Rough figures, taken from calculations and perturbed at random

Q: What does approximate HSE06 give for a single Al atom replacing Zr and a single Al atom replacing Zr side by side in monoclinic ZrO2 (remark: the host may rearrange around Al_Zr–Al_Zr(+1); a lower state of Al_Zr–Al_Zr(+1) may be missing)?
A: The transition level above valence band (+1/0) is 1.04 eV.

Task: estimate the approximate HSE06 result for one Ti atom in place of a host Hf atom in the first coordination shell of Al on the Hf sublattice in ferroelectric orthorhombic HfO2 (remark: Al_Hf–Ti_Hf(-8) may not be converged; some electrons of Al_Hf–Ti_Hf(-8) may be the host's own).
Answer: ε(-3/-8) − E_V 5.91 eV

Q: What does approximate HSE06 give for Zn in place of one Al atom beside Ti replacing an Al atom in w-AlN?
A: The +1/0 ionization level above the VBM is 0.21 eV.

Task: estimate the approximate HSE06 result for N on O's site in C-type Y2O3.
Answer: energy of the 0/-1 transition above the valence band top 2.84 eV